Surrogate-model predictions

{"compound": "diamond cubic Si", "system": "Cr interstitial adjacent to vanadium at a substitutional site", "method": "ML-HSE06", "binding energy (positive if they attract) (vanadium_Si(-1) + Cr_i(+1) → vanadium_Si–Cr_i(0)) [eV]": 1.21}
{"compound": "wurtzite GaN", "space_group": "P63mc", "system": "nearest-neighbour configuration of the S_N substitutional defect and an interstitial Fe atom", "method": "estimated HSE06", "binding energy for E_F pinned at the conduction band's bottom [eV]": 0.03}